Estimates for ideal, clean interfaces

compound  method  remark  work of separation [J/m^2]
P63/mcm Zr5Si3(0001) on a C2/m TaAs2(20-1) substrate  ML-predicted r²SCAN+rVV10  -  2.83
Pnma HfSi(110) on a P-421c Pd4S(100) substrate  ML-predicted r²SCAN+rVV10  -  4.02
P63/mmc Re(10-10) on a Pm-3m TiIr3(111) substrate  ML-predicted r²SCAN+rVV10  -  5.34
P63/mmc Zr3Al3C5(0001) on Fm-3m Fe3Al(110)  ML-predicted r²SCAN+rVV10  -  3
P212121 GeF2(100) on a P63mc BeO(10-10) substrate  ML-predicted r²SCAN+rVV10  -  0.54
P6222 TaGe2(0001) on P63/mmc MgMoN2(0001)  ML-predicted r²SCAN+rVV10  this method failed a lab check: work of separation  2.04
I4/mmm In(110) on a P-3m1 SiTe2(0001) substrate  ML-predicted r²SCAN+rVV10  -  0.67
Fm-3m SrCl2(111) on a P-4m2 AlInAs2(100) [zincblende (110)] substrate  ML-predicted r²SCAN+rVV10  -  0.41
Fm-3m DyH2(110) on a Fm-3m Ni(110) substrate  ML-predicted r²SCAN+rVV10  -  2.69
Pm-3m MgAg(100) on Pm-3m HfIr3(110)  ML-predicted r²SCAN+rVV10  -  3.72
R-3m Ba3P2O8(0001) on a P-3m1 MgCl2(0001) substrate  ML-predicted r²SCAN+rVV10  -  0.23
Pnma CsPbBr3(010) on Pm-3m CsCl(110)  ML-predicted r²SCAN+rVV10  -  0.32
Pnma SrNbO3(010) on Amm2 KNbO3(100)  ML-predicted r²SCAN+rVV10  this method failed a lab check: work of separation  1.3
P21/m Ta2Se3(10-1) on a Fd-3m C(110) substrate  ML-predicted r²SCAN+rVV10  this method failed a lab check: work of separation  1.25
P63/mmc Sr(0001) on a P-3m1 AgScSe2(10-14) substrate  ML-predicted r²SCAN+rVV10  this method failed a lab check: work of separation  1.71
Cmmm BiTi8O7(010) on P-3m1 Ag2BaS2(0001)  ML-predicted r²SCAN+rVV10  this method failed a lab check: work of separation  0.71
W(110) on BaO(110) (rock salt structure)  ML-predicted r²SCAN+rVV10  this method failed a lab check: a work of adhesion's change between two substrates  1.61
Pnma PdGe(101) on a Pm-3m CsBr(110) substrate  ML-predicted r²SCAN+rVV10  this method failed a lab check: work of separation  0.52
Cmcm ScGe(111) on a Fm-3m NaCl(100) substrate  ML-predicted r²SCAN+rVV10  this method failed a lab check: work of separation  0.28
Pmmn Cu3Al(100) on a P-3m1 Mg3Sb2(0001) substrate  ML-predicted r²SCAN+rVV10  this method failed a lab check: work of separation  1.33
Fm-3m Pt(100) on a Fm-3m ThN(111) substrate  ML-predicted r²SCAN+rVV10  -  5.72
P6/mmm SrAg5(0001) on a Pca21 ZrO2(210) substrate  ML-predicted r²SCAN+rVV10  this method failed a lab check: work of separation  1.5
CuAu(101)/MnP-type PdSi(111) interface  ML-predicted r²SCAN+rVV10  this method has passed no lab check, and failed one on pairs that react  2.23
P6/mmm YSi2(10-11) on R-3m NaInSe2(01-12)  ML-predicted r²SCAN+rVV10  this method failed a lab check: work of separation  0.63